# Properties predicted by machine learning for materials that may not exist (not simulated directly)

Task: estimate the ML-r²SCAN+rVV10 result for a film of 3R-CuCrO2(1-102) on SiZr2As4(100) [Pn-3m].
Answer: interfacial dipole -0.36 eV

Task: estimate the ML-DFT (r2SCAN) result for Ba2PdPtCu6 [R-3m, #166].
Answer: mass per unit volume 8.13 g/cm³

Task: estimate the ML-DFT (r2SCAN) result for SrSi6GeSb3 [P-6m2, #187].
Answer: unscreened plasma energy (minimum over polarisation directions) 1.77 eV

Task: estimate the ML-DFT (r2SCAN) result for Sc3Ge2Ag [P4/mmm, #123].
Answer: C13 67 GPa